monoclinic O4VZr [Cm]
functional: ML-r²SCAN
mean electron effective mass: 3 electron masses

tetragonal Mn2O12PbTi3 [P-42_1m]
functional: ML-r2SCAN+U
mean electron effective mass: 1.0 electron masses

monoclinic O6Pb3Tl2 [C2/m]
functional: ML-r²SCAN
mean electron effective mass: 0.5 electron masses

Li2Sn(BO3)2 [P-3]
functional: ML-r2SCAN+rVV10
mean electron effective mass: 0.7 electron masses

monoclinic Ag2GeMgS4 [Pc]
functional: ML-r2SCAN, without spin-orbit coupling, over all directions
mean electron effective mass: 0.25 electron masses

La2Nb3O8S2 [Pnnm]
functional: ML-r²SCAN
mean electron effective mass: 3 electron masses

monoclinic B3H11LiN [Cc]
functional: ML-r2SCAN+rVV10
mean electron effective mass: 1.6 electron masses

C3H2S4 [Pmc21]
functional: ML-r2SCAN+rVV10
mean electron effective mass: 2.3 electron masses

monoclinic AsAuCs2Mg [P2_1/c]
functional: ML-r²SCAN
mean electron effective mass: 0.5 electron masses

triclinic C18H16BrPO2 [P-1]
functional: ML-r2SCAN+rVV10
mean electron effective mass: 7 electron masses

triclinic BPH13C17N3 [P1]
functional: ML-r2SCAN+rVV10
mean electron effective mass: 5 electron masses

LiTaOsSn [F-43m]
functional: ML-r²SCAN
mean electron effective mass: 0.4 electron masses